A fitted model's guesses for known or invented materials (not first-principles results)

## Ga3AlS6 [R-3], Al vacancy, in the growth that favours it most
ML-r²SCAN with HSE06 band edges results
remark: further charges may be stable
formation energy (E_F = E_g/2): 1.62 eV

## MgBeSe2 [I-42d], Mg on Be's site, in the growth that favours it most
ML-r²SCAN with HSE06 band edges results
remark: further charges may be stable
formation energy (E_F = E_g/2): 0.16 eV

## hafnium oxide [P2_1/c, monoclinic], Mn at the Hf position, in the growth that favours it most
ML-r²SCAN with HSE06 band edges results
remark: further charges may be stable
formation energy (E_F = E_g/2): 0.88 eV

## Mg2BaN2 [P-3m1, trigonal], Ba antisite on the Mg site, in the growth that favours it most
ML-r²SCAN with HSE06 band edges results
remark: further charges may be stable
formation energy (E_F = E_g/2): 2.33 eV

## ZnTaO3F [P-1], W on Ta's site, in the growth that favours it most
ML-r²SCAN with HSE06 band edges results
remark: further charges may be stable
formation energy (E_F = E_g/2): -0.07 eV

## Zn2MgO3 [Imm2, orthorhombic], Ba at the Zn position, in the growth that favours it most
ML-r²SCAN with HSE06 band edges results
remark: further charges may be stable
formation energy (E_F = E_g/2): 2.40 eV

## SnMgAs2 [I-42d, tetragonal], Ga at the Sn position
an ML model of the study of a defect (r²SCAN+rVV10, against HSE06's band edges) results
remark: further charges may be stable
defect formation energy at mid-gap under the most favorable growth conditions: 0.56 eV

## Bi2Si2O7 [P2_1/c, monoclinic], P at the Si position, in the growth that favours it most
ML-r²SCAN with HSE06 band edges results
remark: further charges may be stable
formation energy (E_F = E_g/2): -0.06 eV

## BaNb2O6 [Pbam], La on Ba's site, in the growth that favours it most
ML-r²SCAN with HSE06 band edges results
remark: further charges may be stable
formation energy (E_F = E_g/2): -1.37 eV

## CdSb2O4 [P4_2/mbc, tetragonal], Sn at the Sb position, in the growth that favours it most
ML-r²SCAN with HSE06 band edges results
remark: further charges may be stable
formation energy (E_F = E_g/2): 1.34 eV

## Cd3Zn3Mg2S8 [P6/mmm, hexagonal], S vacancy, in the growth that favours it most
ML-r²SCAN with HSE06 band edges results
remark: further charges may be stable
formation energy (E_F = E_g/2): 1.40 eV

## Al2BeTe4 [I-4, tetragonal], Al antisite on the Be site, in the growth that favours it most
ML-r²SCAN+rVV10 with HSE06 band edges results
remark: further charges may be stable
formation energy (E_F = E_g/2): 0.13 eV

## Mg4CdO5 [I-4m2, tetragonal], O self-interstitial, in the growth that favours it most
ML-r²SCAN with HSE06 band edges results
remark: further charges may be stable
formation energy (E_F = E_g/2): 2.45 eV

## scandium niobate [Pnc2, orthorhombic], Ga interstitial defect, in the growth that favours it most
ML-r²SCAN with HSE06 band edges results
remark: further charges may be stable
formation energy (E_F = E_g/2): -1.04 eV

## Bi3AsO6 [R-3, rhombohedral], Bi antisite on the As site, in the growth that favours it most
ML-r²SCAN with HSE06 band edges results
remark: further charges may be stable
formation energy (E_F = E_g/2): 0.53 eV

## BeCu2GeS4 [I-42m, tetragonal], Ge vacancy, in the growth that favours it most
ML-r²SCAN+rVV10 with HSE06 band edges results
remark: further charges may be stable
formation energy (E_F = E_g/2): 3.36 eV